Machine-learned estimates follow: all values approximate what the named method would give, and none is a calculation or measurement. Some random noise has been added.

The value we adopt for the surrogate r²SCAN separation energy per unit area (after relaxation, impurity kept on the side that minimizes the energy) of the Hf(0001)/polar orthorhombic hafnia-structured ZrO₂(210) boundary decorated with Cl at 3.4 atoms per nm² (remark: not checked against measurements) is about 0.9 J/m².
We consider the C2Al2V complex in diamond cubic silicon (Fd$\bar{3}$m, cubic) (remark: all defects neutral), for which the surrogate HSE total vacancy-dopant binding energy is 2.8 eV.
The predicted film-substrate work of separation (including relaxation, with the impurity remaining on the surface where it is more stable) for MgF₂(110) covered first with Cl at a coverage of 1/4 ML and then with Ag(001) (remark: not checked against measurements), using surrogate r²SCAN, is 0.3 J/m².
Modelling Cu(001) bonded to VSi-terminated V₃Si(001) with B at a coverage of 0.46 ML in between (remark: this method has passed no lab check, and failed one on pairs that react) with surrogate r2SCAN+rVV10, one finds that the relaxed interfacial work of separation is 4.15 J/m².
For Ag(001) on WSi₂(001) with N impurities at 4.3e14 cm⁻² between them (remark: not checked against measurements), we find the surrogate r²SCAN relaxed adhesion energy (work per area to split the interface, minimized over which surface keeps the impurity) to be 1.34 J/m².
We consider the Nb interstitial attached to the P4V cluster in Si (silicon), for which the surrogate HSE interstitial detachment energy (cost of moving the added interstitial far from the cluster, all species neutral) is 1.52 eV.
Our surrogate r²SCAN estimate of the best-site segregation energy for the B_Ge substitutional defect at the plane of contact between ZrSi and Ge(111) (remark: an idealized interface) is about -0.88 eV.
In this work, the segregation energy per atom (most stable interface position minus a position inside the semiconductor) for an interface between CoSi and Si(111) containing the F_i defect (remark: an idealized interface) at the surrogate r²SCAN level is about -1.5 eV.
System: C substituting for O complexed with a native Ti interstitial in anatase titanium(IV) oxide; functional: surrogate HSE; pair binding energy (neutral pair from neutral constituents, positive = bound): about 4.19 eV.
Within surrogate r2SCAN+rVV10, the interfacial work of separation for Mo₂C(111) coated with Ag(001), with 4.1e14 atoms/cm² of B at the boundary (remark: this method has passed no lab check, and failed one on pairs that react) comes to 2.3 J/m².
Applied to Co on Ge's site next to Sb on Ge's site in diamond-cubic Ge (Fd-3m), surrogate HSE gives the binding energy of the complex (positive means attraction) for neutral defects as 1.6 eV.
When the Ru_Al-V_As complex in aluminum arsenide (AlAs) is treated with surrogate HSE, the pairing energy (neutral pair from neutral constituents, positive = bound) is 1.22 eV.
For Cu at an interstitial site paired with Li at an interstitial site in MgO, we find the surrogate HSE binding energy (> 0 is attractive) for neutral pair from neutral constituents to be 1.09 eV.
If surrogate HSE is used for Sb on As's site next to interstitial Au in zinc-blende GaAs (F-43m), the resulting binding energy (positive if they attract) (between neutral defects) is about 0.22 eV.
For reference, the surrogate r2SCAN+rVV10 relaxed work of separation (cost per unit area of detaching the film, with the impurity on the more favourable face) for the In(101)-on-NaF(001) interface carrying 5.2 S atoms per square nanometre (remark: this method failed a lab check: a work of adhesion's change between two substrates) is about 0.32 J/m².
The surrogate HSE value of the binding energy (positive if they attract) (between neutral defects) for substitutional calcium on the aluminum site next to a hafnium interstitial defect in alpha-Al2O3 (R-3c) is 6.8 eV.
For reference, the surrogate r²SCAN dopant segregation energy (best interface site relative to the semiconductor interior, negative if the interface is preferred) for the ScSn₂/Si(110) interface with a single In atom replacing Si (remark: an idealized interface) is -1.5 eV.
